{"formula": "YB2 contact to GaN (0001)", "xc": "ML-r2SCAN with HSE06 band edges", "remark": "this method failed a lab check", "electron barrier height [eV]": 0.79}
{"formula": "ZrCu5 contact to AlGaN2 (0001)", "xc": "ML-r2SCAN with HSE06 band edges", "remark": "this method failed a lab check", "electron barrier height [eV]": 1.52}
{"formula": "YIn contact to GaAs (110)", "xc": "ML-r2SCAN with HSE06 band edges", "remark": "this method failed a lab check", "electron barrier height [eV]": 0.46}
{"formula": "Sc5Sn3 contact to AlGaN2 (0001)", "xc": "ML-r2SCAN with HSE06 band edges", "remark": "this method failed a lab check", "electron barrier height [eV]": 1.33}
{"formula": "Pd2As on ZnO(0001)", "xc": "ML-r2SCAN with HSE06 band edges", "remark": "this method failed a lab check", "electron barrier height [eV]": 0.02}
{"formula": "Zr3Au on AlAs(110)", "xc": "ML-r2SCAN with HSE06 band edges", "remark": "this method failed a lab check", "electron barrier height [eV]": 0.61}
{"formula": "ScCu2Ga contact to SiGe (001)", "xc": "ML-r2SCAN with HSE06 band edges", "remark": "this method failed a lab check", "electron barrier height [eV]": 0.31}
{"formula": "Mo2B contact to InP (001)", "xc": "ML-r2SCAN with HSE06 band edges", "remark": "this method failed a lab check", "electron barrier height [eV]": 0.37}
{"formula": "Mo2C on Si(001)", "xc": "ML-r2SCAN with HSE06 band edges", "remark": "this method failed a lab check", "electron barrier height [eV]": 0.48}
{"formula": "Hf5Si3 contact to Si (001), with B segregated at the interface", "xc": "ML-r2SCAN with HSE06 band edges", "remark": "this method failed a lab check", "electron barrier height [eV]": 0.30}
{"formula": "Au2Ga contact to InP (001)", "xc": "ML-r2SCAN with HSE06 band edges", "remark": "this method failed a lab check", "electron barrier height [eV]": 0.47}
{"formula": "Zr5Pb3 contact to Ge (111)", "xc": "ML-r2SCAN with HSE06 band edges", "remark": "this method failed a lab check", "electron barrier height [eV]": 0.52}